# Neural-network predictions (not simulated directly)

Formula	Space group	Case	Method	Remark	Result
tetragonal Mg4Rh5Sn	#123	neutral Rh vacancy defect, under rhodium-rich conditions	ML-r²SCAN	-	formation energy E_f 1.12 eV
KSrIn2	Pmm2	-	ML-r²SCAN	-	plasma frequency 3.17 eV
Pt3GaGe5	Pmn21	-	ML-r²SCAN	-	predicted energy gap 0.00 eV
Ag with Zr in solid solution (500 K)	-	-	ML-r²SCAN	-	segregation free energy at grain boundaries (ΔF_seg) -0.16 eV
YNb2Ni9	R-3m	neutral Nb vacancy, Nb-rich	ML-GGA-PBEsol	-	formation energy E_f 2.18 eV
Sc2S3	P-421c	-	ML-r²SCAN	-	electronic contribution to the dielectric constant 7.84
germanium-arsenic-selenium glass (26 at.% Ge, 15 at.% As and 59 at.% Se)	-	-	ML-r2SCAN+D3	a learned potential made the glass	formation energy E_f -0.12 eV atom⁻¹
TiAl(101) on a Ta2O5(110) substrate	-	-	ML-r2SCAN+rVV10 with HSE06 band edges	-	Φ_Bn 0.75 eV